# A fitted model's guesses for possibly hypothetical materials

ML-DFT (r2SCAN) run on tetragonal Ti5Ge2Sb3As5 in P4/nmm finished: electron-phonon resistivity at 300 K = 35.9 uOhm cm
ML-DFT (r2SCAN) run on Hf5Ge3 on BP(001) finished: interfacial energy = 1.06 J/m²
ML-DFT (r2SCAN) run on a-Al2O3-SiO2-Sc2O3 (28.8 mol% Al2O3 and 22.7 mol% Sc2O3, balance SiO2) (remark: a learned potential made the glass) finished: estimated energy gap including band tails = 4.26 eV
ML-DFT (r2SCAN) run on trigonal KAgSO4 in P31c finished: electron band mass = 0.60 m₀
ML-r2SCAN+rVV10 run on orthorhombic MoNi3As3 in Pmmn, neutral Ni vacancy (VNi), Ni-rich finished: E_f = 0.64 eV
ML-DFT (r2SCAN) run on rhombohedral ZnScAsSe in R3m finished: electron band mass = 0.71 m₀
ML-DFT (r2SCAN) run on monoclinic FrTa(PO4)2 in C2/m, at 300 K finished: lattice contribution to thermal conductivity in the isotopically pure limit = 1.34 W/(m K)
ML-DFT (r2SCAN) run on C8H11BF4N6O2 in P-1, at 300 K finished: lattice contribution to thermal conductivity in the isotopically pure limit = 1.46 W/(m K)